Machine-learning estimates, not calculations

Compound & Method & Remark & Result \\
\hline
Ni$_3$Sn$_4$(001)/ZrCoBi(100) & surrogate r2SCAN+rVV10 & this method failed a lab check: work of separation & separation work 2.2 J/m² \\
LaRh$_2$(100)/BiOCl(001) & surrogate r2SCAN+rVV10 & this method failed a lab check: work of separation & separation work 0.94 J/m² \\
YVO$_4$(110) (zircon structure)/Sr(001) interface & surrogate r2SCAN+rVV10 & this method failed a lab check: a work of adhesion's change between two substrates & ideal work of separation (W$_{sep}$) 1.08 J/m² \\
CaHI(001)/GaP(111)B & surrogate r2SCAN+rVV10 & - & separation work 0.23 J/m² \\
V$_3$B$_4$(001)/fcc Co(111) & surrogate r2SCAN+rVV10 & - & separation work 4.91 J/m² \\
HfGeO$_4$(001)/LiBr(100) & surrogate r2SCAN+rVV10 & - & separation work 0.38 J/m² \\
Sn(100) on GeO2(0001) (quartz structure) & surrogate r2SCAN+rVV10 & this method failed a lab check: a work of adhesion's change between two substrates & ideal work of separation (W$_{sep}$) 0.34 J/m² \\
NbAs$_2$(001)/TaSi$_2$(0001) & surrogate r2SCAN+rVV10 & - & separation work 3.43 J/m² \\
P-3m1 SrZn2P2(10-11) on F-43m SiGe(110) & surrogate r2SCAN+rVV10 & - & separation work 0.88 J/m² \\
R-3m Sb2Te3(0001) on F-43m ZnTe(111)A & surrogate r2SCAN+rVV10 & - & separation work 0.35 J/m² \\
Na(100)/Th(111) & surrogate r2SCAN+rVV10 & - & separation work 0.74 J/m² \\
Na$_3$OCl(110)/CuInTe$_2$(103) & surrogate r2SCAN+rVV10 & - & separation work 0.71 J/m² \\
I4/m Ti5Se4(100) on Fd-3m Si(110) & surrogate r2SCAN+rVV10 & this method failed a lab check: work of separation & separation work 1.38 J/m² \\
Pd$_2$Si(0001)/YPt$_2$(111) & surrogate r2SCAN+rVV10 & - & separation work 3.39 J/m² \\
Hf$_2$Si(001)/NbO(100) & surrogate r2SCAN+rVV10 & - & separation work 4.43 J/m² \\
YF$_3$(001) (β-YF3 structure)/Re(0001) interface & surrogate r2SCAN+rVV10 & this method failed a lab check: a work of adhesion's change between two substrates & ideal work of separation (W$_{sep}$) 0.67 J/m² \\
Pb(110)/LaBO$_3$(101) & surrogate r2SCAN+rVV10 & this method failed a lab check: work of separation & separation work 0.47 J/m² \\
Rh$_2$P(110)/WN(10-10) & surrogate r2SCAN+rVV10 & - & separation work 1.77 J/m² \\
NbRh$_3$(111)/Tl(0001) & surrogate r2SCAN+rVV10 & - & separation work 2.38 J/m² \\
NiGe(001)/TiO$_2$(100) [P4$_2$/mnm] & surrogate r2SCAN+rVV10 & this method failed a lab check: work of separation & separation work 0.79 J/m² \\
Pm-3m TiIr3(100) on P42/mnm V8N(110) & surrogate r2SCAN+rVV10 & - & separation work 5.88 J/m² \\
ThP(100)/PdP$_2$O$_6$(010) & surrogate r2SCAN+rVV10 & this method failed a lab check: work of separation & separation work 1.53 J/m² \\
Ta(100)/TiIr$_3$(110) & surrogate r2SCAN+rVV10 & - & separation work 6.01 J/m² \\
I4/m CsAgO(110) on Fdd2 Ba3P4(010) & surrogate r2SCAN+rVV10 & - & separation work 0.82 J/m² \\
LaPO$_4$(010) (monazite structure)/Ce(111) interface & surrogate r2SCAN+rVV10 & this method failed a lab check: a work of adhesion's change between two substrates & ideal work of separation (W$_{sep}$) 0.99 J/m² \\
TaSi$_2$(10-10)/BiPO$_4$(10-10) & surrogate r2SCAN+rVV10 & this method failed a lab check: work of separation & separation work 1.91 J/m² \\
P42/mmc PtS(101) on P21 HfZrO4(001) [ferroelectric hafnia (100)] & surrogate r2SCAN+rVV10 & - & separation work 1.1 J/m² \\
I-42d AgAlTe2(101) on F-43m GaP(110) & surrogate r2SCAN+rVV10 & - & separation work 0.53 J/m² \\
NiAl(110)/CdAs$_2$O$_6$(10-10) & surrogate r2SCAN+rVV10 & this method failed a lab check: work of separation & separation work 2.99 J/m² \\
ScSe(100)/BaZrO$_3$(100) & surrogate r2SCAN+rVV10 & this method failed a lab check: work of separation & separation work 0.67 J/m² \\
LiTaO$_3$(11−20) (lithium niobate structure)/Au(001) interface & surrogate r2SCAN+rVV10 & this method failed a lab check: a work of adhesion's change between two substrates & ideal work of separation (W$_{sep}$) 0.72 J/m² \\
Ru(10-10)/ZnSe(100) & surrogate r2SCAN+rVV10 & this method failed a lab check: work of separation & separation work 2.24 J/m² \\